Calculated results with some random noise added

approximate HSE06 run on diamond cubic Si, Al_Si-Se_Si complex finished: equilibrium binding energy at the conduction band's bottom = 0.83 eV
approximate HSE06 run on monoclinic ZrO2, gallium on the zirconium site next to strontium on the zirconium site (remark: the host may rearrange around Ga_Zr–Sr_Zr(-1); the host may rearrange around Sr_Zr(0)) finished: binding energy (positive if they attract) (Ga_Zr(-1) + Sr_Zr(0) → Ga_Zr–Sr_Zr(-1)) = 1.15 eV